Estimated by a model fitted to DFT

| Compound | Space group | System | Theory | Migration barrier [eV] |
|---|---|---|---|---|
| alumina | C2/m, monoclinic | vacancy-mediated Na diffusion on the Al sublattice, θ-phase, net charge -5 | ML-estimated HSE06 | 2.67 |
| calcium fluoride | Fm-3m, cubic | vacancy-mediated Cl diffusion on the F sublattice, fluorite-type, singly negative | estimated r2SCAN | 2.91 |
| germanium | Fd-3m, cubic | vacancy-mediated Ru diffusion on the Ge sublattice, diamond-cubic, singly positive | ML-r2SCAN | 1.34 |
| silicon nitride | P6_3/m, hexagonal | Ti diffusing interstitially, β-phase, net charge 0 | ML-estimated r2SCAN | 0.5 |